Within ML-r2SCAN+rVV10 with HSE06 band edges, Ni(111) on CaCO3(10−14) (calcite structure) is found to have a Schottky barrier to the conduction band of 3.71 eV.
Within ML-r2SCAN+rVV10 with HSE06 band edges, CaMoO₄(001) with a CuPd(110) overlayer is found to have a Schottky barrier to the conduction band of 0.84 eV.
Ca(111) on Mg-ended KMgF3(001) (cubic perovskite structure) was studied in ML-r2SCAN+rVV10 with HSE06 band edges, where its Schottky barrier to the conduction band equals 2.09 eV.
Within ML-r2SCAN+rVV10 with HSE06 band edges, SrO(110) with a Sr(111) overlayer is found to have a Schottky barrier to the conduction band of 0.65 eV.
Ce(001) on ZrO2(−111) (baddeleyite structure) was studied in ML-r2SCAN+rVV10 with HSE06 band edges, where its Schottky barrier to the conduction band equals 0.88 eV.
Ru(0001) on AlF3(11−20) (rhombohedral trifluoride structure) was studied in ML-r2SCAN+rVV10 with HSE06 band edges, where its Schottky barrier to the conduction band equals 2.28 eV.
baddeleyite-structured ZrO₂(111) with a Cu(111) overlayer was studied in ML-r2SCAN+rVV10 with HSE06 band edges, where its Schottky barrier to the conduction band equals 1.37 eV.
Within ML-r2SCAN+rVV10 with HSE06 band edges, Re(0001) on YOF(0001) (rhombohedral oxyfluoride structure) is found to have a Schottky barrier to the conduction band of 2.97 eV.
SrF₂(111) with a Ru(0001) overlayer was studied in ML-r2SCAN+rVV10 with HSE06 band edges, where its Schottky barrier to the conduction band equals 3.51 eV.
Within ML-r2SCAN+rVV10 with HSE06 band edges, Al₂SiO₅(001) with a CuPd(110) overlayer is found to have a Schottky barrier to the conduction band of 3.94 eV.
Within ML-r2SCAN+rVV10 with HSE06 band edges, La₂SiO₅(100) with an Ir(111) overlayer is found to have a Schottky barrier to the conduction band of 3.47 eV.
Within ML-r2SCAN+rVV10 with HSE06 band edges, Mo(110) on BeAl2O4(100) (olivine structure) is found to have a Schottky barrier to the conduction band of 4.62 eV.
MgSiN₂(010) with a Ru(0001) overlayer was studied in ML-r2SCAN+rVV10 with HSE06 band edges, where its Schottky barrier to the conduction band equals 2.98 eV.
Within ML-r2SCAN+rVV10 with HSE06 band edges, Ag(001) on PbWO4(101) (scheelite structure) is found to have a Schottky barrier to the conduction band of 1.78 eV.
BeAl₂O₄(101) with a CuAu(101) overlayer was studied in ML-r2SCAN+rVV10 with HSE06 band edges, where its Schottky barrier to the conduction band equals 4.99 eV.
Sr-terminated SrZrO₃(010) with a Cu(111) overlayer was studied in ML-r2SCAN+rVV10 with HSE06 band edges, where its Schottky barrier to the conduction band equals 2.11 eV.
Li₂CO₃(001) with a Ni(001) overlayer was studied in ML-r2SCAN+rVV10 with HSE06 band edges, where its Schottky barrier to the conduction band equals 3.75 eV.
Within ML-r2SCAN+rVV10 with HSE06 band edges, LaOBr(001) with a Hf(0001) overlayer is found to have a Schottky barrier to the conduction band of 1.06 eV.
layered boron nitride-structured BN(0001) with a Fe(110) overlayer was studied in ML-r2SCAN+rVV10 with HSE06 band edges, where its Schottky barrier to the conduction band equals 2.75 eV.
Within ML-r2SCAN+rVV10 with HSE06 band edges, LaScO₃(100) with a Fe(110) overlayer is found to have a Schottky barrier to the conduction band of 1.88 eV.
Within ML-r2SCAN+rVV10 with HSE06 band edges, MgF₂(110) with a Cu₃Au(111) overlayer is found to have a Schottky barrier to the conduction band of 3.07 eV.
Within ML-r2SCAN+rVV10 with HSE06 band edges, AlF₃(011̄2) with a Ba(110) overlayer is found to have a Schottky barrier to the conduction band of 1.81 eV.
Within ML-r2SCAN+rVV10 with HSE06 band edges, TeO₂(101) with a Pb(111) overlayer is found to have a Schottky barrier to the conduction band of 1.38 eV.
bixbyite-structured In₂O₃(110) with an Al(001) overlayer was studied in ML-r2SCAN+rVV10 with HSE06 band edges, where its Schottky barrier to the conduction band equals -0.53 eV.
BaF₂(111) with an Au(001) overlayer was studied in ML-r2SCAN+rVV10 with HSE06 band edges, where its Schottky barrier to the conduction band equals 4.36 eV.
Mg-terminated KMgF₃(001) with a CoAl(110) overlayer was studied in ML-r2SCAN+rVV10 with HSE06 band edges, where its Schottky barrier to the conduction band equals 4.51 eV.
Within ML-r2SCAN+rVV10 with HSE06 band edges, Ni(001) on Nb2O5(110) (B-type pentoxide structure) is found to have a Schottky barrier to the conduction band of 0.97 eV.
ScPO₄(100) with an In(101) overlayer was studied in ML-r2SCAN+rVV10 with HSE06 band edges, where its Schottky barrier to the conduction band equals 1.70 eV.
Within ML-r2SCAN+rVV10 with HSE06 band edges, SrSnO₃(001) with a Pb(111) overlayer is found to have a Schottky barrier to the conduction band of 0.25 eV.
Within ML-r2SCAN+rVV10 with HSE06 band edges, Al(001) on ZnTiO3(10−14) (ilmenite structure) is found to have a Schottky barrier to the conduction band of 0.83 eV.
CaF₂(110) with a Ni(111) overlayer was studied in ML-r2SCAN+rVV10 with HSE06 band edges, where its Schottky barrier to the conduction band equals 4.37 eV.
BaO(001) with a Pb(111) overlayer was studied in ML-r2SCAN+rVV10 with HSE06 band edges, where its Schottky barrier to the conduction band equals 1.45 eV.